Task: estimate the ML-hybrid DFT (HSE06) result for Cs2PdIrO6 (space group P-3m1).
Answer: optical permittivity ε_opt 4.25

Q: What does ML-DFT (r2SCAN) give for ZnS (110) covered by NiSb?
A: The interfacial energy per unit area (γ_int) is 1.07 J m-2.

Q: What does ML-DFT (r2SCAN) give for the monoclinic Cr2VS4(20-1) surface (space group C2/m)?
A: The γ_surf is 0.58 J m-2.

Task: estimate the ML-DFT (r2SCAN) result for the tetragonal ZnSr2O2Cl2(213) surface (space group I4/mmm).
Answer: VBM depth below vacuum 4.53 eV

Task: estimate the ML-r2SCAN+rVV10 result for amorphous silicon-nitrogen-hydrogen (77 at.% Si, 14 at.% N and 9 at.% H, density 2.191 g/cm³) (remark: a learned potential made the glass).
Answer: Young's modulus 104 GPa

Task: estimate the ML-r2SCAN+rVV10 with HSE06 band edges result for BaSrTi2O6 (110) (I4mm) [perovskite (100)] covered by K2MgH4 (001) (I4/mmm).
Answer: hole barrier from K2MgH4 into BaSrTi2O6 0.61 eV

Task: estimate the ML-hybrid DFT (HSE06) result for monoclinic Cs2Pb2C3O9 (space group C2/c).
Answer: predicted band gap 4.92 eV

Q: What does ML-DFT (r2SCAN) give for rhombohedral RhPdCu5Al8Hf (space group R3)?
A: The rigidity modulus is 80 GPa.